| formula | space group | system | method | remark | result |
|---|---|---|---|---|---|
| LiY4MgBMoN8 | P-1 | - | ML-HSE06 | - | high-frequency dielectric constant 6.35 |
| amorphous Si–Sb–Se (17 at.% Si, 20 at.% Sb and 63 at.% Se) | - | - | ML-r2SCAN+rVV10 | a learned potential made the glass | per-atom formation energy -0.30 eV atom⁻¹ |
| orthorhombic Hg2MgTe3 (mercury magnesium telluride) | Cmc21, orthorhombic | - | ML-r2SCANh | - | estimated band gap Eg 1.19 eV |
| monoclinic OSSeTeZn4 | P2/m, monoclinic | - | ML-r2SCAN+rVV10 | - | bulk modulus 70 GPa |
| film of platinum(111) on vanadium monoboride (111) (CrB type) | - | - | ML-r2SCAN+rVV10 | this method failed a lab check | work of separation W_sep 4.81 J/m2 |
| tetragonal Ge6La2NiSiZn4 | P4/mmm, tetragonal | - | ML-r2SCAN | - | estimated band gap Eg 0.00 eV |
| amorphous Si74Mg15Ti11 oxynitride with 36% N | - | - | ML-HSE06 | a learned potential made the glass | estimated energy gap including band tails 3.19 eV |
| orthorhombic MnPdO2 (manganese palladium oxide) | Cmme, orthorhombic | - | ML-r2SCAN+U | - | bulk modulus 150 GPa |
| orthorhombic AsBaRh2Si | Cmcm, orthorhombic | - | ML-r2SCAN | - | estimated band gap Eg 0.00 eV |
| NbRuS4 | Pc | (110) surface | ML-PBEsol | - | work function Φ 5.74 eV |
| Zr3Al3C5(0001) on top of indium arsenide (110) | - | - | ML-r2SCAN+rVV10 with HSE06 band edges | this method failed a lab check | n-type barrier height -0.29 eV |
| amorphous Ta–Si–C (27 at.% Ta, 12 at.% Si and 61 at.% C, density 3.079 g/cm³) | - | - | ML-r2SCAN+rVV10 | a learned potential made the glass | per-atom formation energy 0.27 eV atom⁻¹ |
| In0.6875Al0.3125As0.75Sb0.25/In0.125Al0.75Ga0.125As0.1875Sb0.8125 on GaSb(001) | - | - | ML-HSE06 + SOC | this method failed a lab check | conduction band step from the first layer to the second layer 0.93 eV |
| β-(AlxIn1−x)2O3 (x = 0.25)–β-(AlxGa1−x)2O3 (x = 0.625) heterointerface, pseudomorphic on β-AlGaO3(−201) | - | - | an ML model of a dielectric-dependent hybrid + SOC | this method failed a lab check | conduction band step from the first layer to the second layer 1.57 eV |
| MgGa2/silicon(111) contact, with segregated As | - | - | ML-r2SCAN with HSE06 band edges | this method failed a lab check | n-type barrier height 0.39 eV |
| rhombohedral In2B (indium boride) | R-3m, rhombohedral | - | ML-r2SCAN | - | formation energy from the elements 0.11 eV atom⁻¹ |